Q: What does ML-r2SCAN+rVV10 shifted to the HSE06 gap give for Be2RbI5 (space group P31m, #157)?
A: The direct contribution to the absorption coefficient at 589 nm is 0.0 per μm.